# ML estimates for possibly hypothetical materials (not simulated directly)

compound	theory	contact potential [eV]
Fd-3m PrPt2 (100)/P213 PtAl (100) stack	ML-r²SCAN+rVV10	-0.63
Pbcn Mo2C (010)/Cmcm Fe3Al2Si4 (010) stack	ML-r²SCAN+rVV10	0.20
Fm-3m Ca (111)/P63/mmc Yb (0001) stack	ML-r²SCAN+rVV10	0.13
P42/mnm CrO2 (110)/P-6m2 WC (10-10) stack	ML-r²SCAN+rVV10	0.53